Estimates, from a fitted model

The ML-estimated band gap of Ag1 Cs2 In3 Se6 is roughly 2.36 eV.
The ML-estimated band gap of Sn0.94Ge0.06S [Pnma] is roughly 0.88 eV.
The ML-estimated band gap of Al1 Cs1 Ga1 K2 Sb3 is roughly 0.75 eV.
The ML-estimated band gap of Na1 Pr1 S2 is roughly 3.35 eV.